cubic BiAg8Sr2P (space group F-43m) / ML-r2SCAN meta-GGA / real relative permittivity (n² − k²) at 633 nm: -0.4
tetragonal PtInPd14 (space group P4/mmm) / ML-r2SCAN meta-GGA / real relative permittivity (n² − k²) at 633 nm: -15.3
monoclinic Fe2CoBRh4W (space group P21/m) / ML-r2SCAN meta-GGA / real relative permittivity (n² − k²) at 633 nm: 4.1
Sc3NbAl4CuIr3 (space group P2/m) / ML-r2SCAN meta-GGA / real relative permittivity (n² − k²) at 633 nm: -0.4
tetragonal CuIrCaSi2 (space group I-4m2) / ML-r2SCAN meta-GGA / real relative permittivity (n² − k²) at 633 nm: -8.3
trigonal AlInSrGe2 (space group P3m1) / ML-r2SCAN meta-GGA / real relative permittivity (n² − k²) at 633 nm: 20.6
monoclinic Pt14Pd14Al2YLa (space group C2/m) / ML-r2SCAN meta-GGA / real relative permittivity (n² − k²) at 633 nm: -9.5
CaIr2Zn10 (space group Cmcm) / ML-r2SCAN meta-GGA / real relative permittivity (n² − k²) at 633 nm: -8.6
monoclinic CdMg11Sc (space group C2/m) / ML-r2SCAN meta-GGA / real relative permittivity (n² − k²) at 633 nm: -24.6
cubic ZnHf2 (space group Fd-3m) / ML-r2SCAN meta-GGA / real relative permittivity (n² − k²) at 633 nm: 1.8
monoclinic ScWCAs (space group C2/m) / ML-r2SCAN meta-GGA / real relative permittivity (n² − k²) at 633 nm: 5.3
hexagonal AgAuDy (space group P-62m) / ML-r2SCAN meta-GGA / real relative permittivity (n² − k²) at 633 nm: -5.8